# Neural-network predictions for possibly hypothetical materials (not calculations)

| Crystal | Space group | Case | Functional | Result |
|---|---|---|---|---|
| AlGaN2(0001)/MoNi3 interface | - | - | ML-r2SCAN | interfacial energy 2.10 J/m2 |
| Al2 Fe1 Tb1 | Cmcm, orthorhombic | neutral Tb monovacancy, Tb-rich | ML-r2SCAN | defect formation energy 3.35 eV |